β-Ga₂O₃(-201) contacted by Nb₃In by ML-r2SCAN meta-GGA -> specific interfacial energy -0.7 J/m2
Ni on GaAs(110) by ML-r2SCAN meta-GGA -> specific interfacial energy 0.9 J/m2
Rh2Si on AlSb(001) by ML-r2SCAN meta-GGA -> specific interfacial energy 0.5 J/m2
In₂AsP(001) contacted by LuB₂ by ML-r2SCAN meta-GGA -> specific interfacial energy 0.6 J/m2
Pd2Ga on N-terminated diamond(110) by ML-r2SCAN meta-GGA -> specific interfacial energy 5.1 J/m2
ZnS(001) contacted by PtBi by ML-r2SCAN meta-GGA -> specific interfacial energy 0.8 J/m2
Zr3Ir on 4H-SiC(000-1) by ML-r2SCAN meta-GGA -> specific interfacial energy 0.6 J/m2
InAlAs₂(110) contacted by Ta by ML-r2SCAN meta-GGA -> specific interfacial energy 0.5 J/m2
4H-SiC(0001) contacted by YRh₅ by ML-r2SCAN meta-GGA -> specific interfacial energy -0.5 J/m2
TiZn2 on InGaAs2(001) by ML-r2SCAN meta-GGA -> specific interfacial energy 0.4 J/m2
Y2Au on Ga2AsP(001) by ML-r2SCAN meta-GGA -> specific interfacial energy -1.6 J/m2
SiGe(100) contacted by IrTe₂ by ML-r2SCAN meta-GGA -> specific interfacial energy 0.5 J/m2
β-Ga₂O₃(-201) contacted by ScNiGa₂ by ML-r2SCAN meta-GGA -> specific interfacial energy -1.5 J/m2
AlAs(001) contacted by Cd by ML-r2SCAN meta-GGA -> specific interfacial energy 0.7 J/m2
GaAs(100) contacted by OsO₂ by ML-r2SCAN meta-GGA -> specific interfacial energy -1.3 J/m2
ZnO(0001) contacted by ScSi by ML-r2SCAN meta-GGA -> specific interfacial energy -5.2 J/m2
Ag on BeTe(001) by ML-r2SCAN meta-GGA -> specific interfacial energy 0.8 J/m2
AlP(110) contacted by Mo₂B by ML-r2SCAN meta-GGA -> specific interfacial energy 1.7 J/m2
Si(100) contacted by Ta₃B₄ by ML-r2SCAN meta-GGA -> specific interfacial energy 1.8 J/m2
diamond(111) contacted by Ag₃In by ML-r2SCAN meta-GGA -> specific interfacial energy 4.0 J/m2
Si(111) contacted by TaS₂ by ML-r2SCAN meta-GGA -> specific interfacial energy 0.3 J/m2
Ti5Ge3 on BeTe(110) by ML-r2SCAN meta-GGA -> specific interfacial energy 0.9 J/m2
GaSb(100) contacted by Ta₃Sn by ML-r2SCAN meta-GGA -> specific interfacial energy 0.9 J/m2
YRh on Si(111), with segregated Ge by ML-r2SCAN meta-GGA -> specific interfacial energy -0.4 J/m2
AlN(000-1) contacted by PtSn₄ by ML-r2SCAN meta-GGA -> specific interfacial energy 1.8 J/m2
Re3B on AlGaN2(0001) by ML-r2SCAN meta-GGA -> specific interfacial energy 2.8 J/m2
CdSe(10-10) contacted by NbPtSi by ML-r2SCAN meta-GGA -> specific interfacial energy 1.2 J/m2
Rh on α-Ga2O3(0001) by ML-r2SCAN meta-GGA -> specific interfacial energy 2.3 J/m2
SiGe(110) contacted by WC by ML-r2SCAN meta-GGA -> specific interfacial energy 2.4 J/m2
NbSn2 on O-terminated diamond(001) by ML-r2SCAN meta-GGA -> specific interfacial energy -2.2 J/m2
InGaAs₂(110) contacted by Ho by ML-r2SCAN meta-GGA -> specific interfacial energy -3.6 J/m2
Ge(111) contacted by Zr₃Cu₄Si₂ by ML-r2SCAN meta-GGA -> specific interfacial energy 0.3 J/m2